Surrogate-model predictions

{"formula": "monoclinic HfO2", "case": "substitutional Ta impurity at the Hf site complexed with a substitutional Sc impurity at the Hf site (Ta_Hf–Sc_Hf)", "xc": "ML-estimated HSE06 hybrid DFT", "complex binding energy (energy released on pairing) for Sc_Hf (q = 0) + Ta_Hf (q = +1) -> (Sc_Hf-Ta_Hf) (q = +1) [eV]": 0.07}
{"formula": "InGaZnO4", "sg": "P2/m", "case": "Nb on Ga's site next to Si on Zn's site, an ordered alloy", "xc": "ML-estimated HSE06 hybrid DFT", "complex binding energy (energy released on pairing) for Nb_Ga (q = +2) + Si_Zn (q = +2) -> (Nb_Ga-Si_Zn) (q = +4) [eV]": -0.99}
{"formula": "diamond-cubic Ge", "sg": "Fd-3m", "case": "C on Ge's site next to Cl on Ge's site", "xc": "estimated HSE06 hybrid DFT", "complex binding energy (energy released on pairing) for C_Ge (q = 0) + Cl_Ge (q = +1) -> (C_Ge-Cl_Ge) (q = +1) [eV]": 0.92}
{"formula": "alpha-quartz SiO2", "case": "F interstitial defect complexed with a Be interstitial defect (F_i–Be_i)", "xc": "ML-predicted HSE06 hybrid DFT", "complex binding energy (energy released on pairing) for neutral pair from neutral constituents [eV]": 3.86}
{"formula": "4H-SiC", "sg": "P63mc", "case": "Ti on C's site next to Zn on C's site", "xc": "ML-estimated HSE06 hybrid DFT", "complex binding energy (energy released on pairing) for Ti_C (q = +1) + Zn_C (q = +1) -> (Ti_C-Zn_C) (q = +2) [eV]": 1.07}
{"formula": "C", "sg": "Fd-3m, cubic", "case": "vanadium interstitial defect complexed with As at a substitutional site", "xc": "surrogate HSE06 hybrid DFT", "complex binding energy (energy released on pairing) for As_C (q = +1) + vanadium_i (q = +2) -> (As_C-vanadium_i) (q = +3) [eV]": -1.58}
{"formula": "theta-Al2O3", "sg": "C2/m", "case": "W on Al's site next to interstitial Be", "xc": "ML-predicted HSE06 hybrid DFT", "complex binding energy (energy released on pairing) for W_Al (q = 0) + Be_i (q = 0) -> (W_Al-Be_i) (q = 0) [eV]": 1.4}
{"formula": "rhombohedral perovskite LaAlO3", "case": "vanadium interstitial defect complexed with a substitutional Re impurity at the Al site", "xc": "ML-predicted HSE06 hybrid DFT", "complex binding energy (energy released on pairing) for neutral pair from neutral constituents [eV]": 1.26}
{"formula": "wurtzite ZnO", "sg": "P63mc", "case": "Ag on Zn's site next to interstitial K", "xc": "estimated HSE06 hybrid DFT", "complex binding energy (energy released on pairing) for E_F at the VBM [eV]": 0.06}
{"formula": "zinc-blende GaAs", "sg": "F-43m", "case": "Re on Ga's site next to interstitial As", "xc": "ML-predicted HSE06 hybrid DFT", "complex binding energy (energy released on pairing) for Re_Ga (q = 0) + As_i (q = -1) -> (Re_Ga-As_i) (q = -1) [eV]": 1.16}
{"formula": "zinc-blende Si0.5Ge0.5", "sg": "F-43m, cubic", "case": "substitutional W impurity at the Si site complexed with a substitutional Sn impurity at the Ge site (W_Si–Sn_Ge), an ordered alloy", "xc": "surrogate HSE06 hybrid DFT", "complex binding energy (energy released on pairing) for Sn_Ge (q = 0) + W_Si (q = +1) -> (Sn_Ge-W_Si) (q = +1) [eV]": 0.2}
{"formula": "wurtzite AlN", "sg": "P63mc", "case": "Ge on Al's site next to W on Al's site", "xc": "ML-estimated HSE06 hybrid DFT", "complex binding energy (energy released on pairing) for Ge_Al (q = -1) + W_Al (q = -1) -> (Ge_Al-W_Al) (q = -2) [eV]": 0.6}
{"formula": "β-Ga2O3", "sg": "C2/m, monoclinic", "case": "substitutional Ta impurity at the Ga site complexed with a substitutional Al impurity at the Ga site (Ta_Ga–Al_Ga)", "xc": "ML-HSE06 hybrid DFT", "complex binding energy (energy released on pairing) for neutral pair from neutral constituents [eV]": 0.02}
{"formula": "monoclinic ZrO2", "sg": "P21/c, monoclinic", "case": "Cr interstitial defect complexed with a substitutional Hf impurity at the Zr site (Cr_i–Hf_Zr)", "xc": "ML-estimated HSE06 hybrid DFT", "complex binding energy (energy released on pairing) for E_F at the CBM [eV]": 0.09}
{"formula": "MgO", "case": "substitutional Ga impurity at the Mg site complexed with a substitutional Cl impurity at the O site (Ga_Mg–Cl_O)", "xc": "ML-estimated HSE06 hybrid DFT", "complex binding energy (energy released on pairing) for Cl_O (q = +1) + Ga_Mg (q = -1) -> (Cl_O-Ga_Mg) (q = 0) [eV]": 1.02}
{"formula": "GaN", "case": "Ga self-interstitial complexed with a substitutional W impurity at the Ga site (Ga_i–W_Ga)", "xc": "estimated HSE06 hybrid DFT", "complex binding energy (energy released on pairing) for W_Ga (q = +1) + Ga_i (q = +3) -> (W_Ga-Ga_i) (q = +4) [eV]": -0.65}
{"formula": "Si", "case": "Na interstitial defect complexed with Ag at a substitutional site (Na_i–Ag_Si)", "xc": "ML-estimated HSE06 hybrid DFT", "complex binding energy (energy released on pairing) for neutral pair from neutral constituents [eV]": 1.14}
{"formula": "wurtzite BeO", "sg": "P63mc", "case": "Fe on Be's site next to interstitial C", "xc": "ML-predicted HSE06 hybrid DFT", "complex binding energy (energy released on pairing) for Fe_Be (q = -2) + C_i (q = -2) -> (Fe_Be-C_i) (q = -4) [eV]": -0.29}
{"formula": "hexagonal La2O3", "case": "substitutional Si impurity at the La site complexed with a substitutional Cu impurity at the La site (Si_La–Cu_La)", "xc": "estimated HSE06 hybrid DFT", "complex binding energy (energy released on pairing) for Cu_La (q = -2) + Si_La (q = -1) -> (Cu_La-Si_La) (q = -3) [eV]": 0.41}
{"formula": "hafnon (HfSiO4)", "case": "vacant Si site complexed with a vacant O site (Va_Si–Va_O)", "xc": "ML-HSE06 hybrid DFT", "complex binding energy (energy released on pairing) for Va_O (q = +2) + Va_Si (q = 0) -> (Va_O-Va_Si) (q = +2) [eV]": 3.13}
{"formula": "β-Si3N4", "sg": "P63/m", "case": "Y on Si's site next to interstitial Si", "xc": "ML-HSE06 hybrid DFT", "complex binding energy (energy released on pairing) for neutral pair from neutral constituents [eV]": 3.83}
{"formula": "zinc-blende GaSb", "sg": "F-43m", "case": "B on Ga's site next to interstitial Be", "xc": "ML-predicted HSE06 hybrid DFT", "complex binding energy (energy released on pairing) for B_Ga (q = 0) + Be_i (q = +2) -> (B_Ga-Be_i) (q = +2) [eV]": 0.09}
{"formula": "ordered Hf0.5Zr0.5O2", "sg": "Pc, monoclinic", "case": "substitutional P impurity at the Hf site complexed with an O-on-Hf antisite (P_Hf–O_Hf), an ordered alloy", "xc": "estimated HSE06 hybrid DFT", "complex binding energy (energy released on pairing) for O_Hf (q = -2) + P_Hf (q = +1) -> (O_Hf-P_Hf) (q = -1) [eV]": 1.2}
{"formula": "2H-MoS2", "sg": "P63/mmc", "case": "Se on S's site next to Sn on Mo's site", "xc": "ML-estimated HSE06 hybrid DFT", "complex binding energy (energy released on pairing) for Se_S (q = 0) + Sn_Mo (q = 0) -> (Se_S-Sn_Mo) (q = 0) [eV]": -0.07}